Estimated by a model fitted to DFT

Q: What does estimated DFT (r2SCAN) give for Ti diffusing interstitially in polar orthorhombic HfO₂ (q = +3)?
A: The migration barrier is 2.78 eV.

Q: What does ML-estimated hybrid DFT (HSE06) give for a substitutional Y impurity at the Al site adjacent to an interstitial vanadium atom in rhombohedral perovskite LaAlO₃ (remark: shallow levels aren't counted)?
A: The double donor level (2+/+) above Ev is 3.37 eV.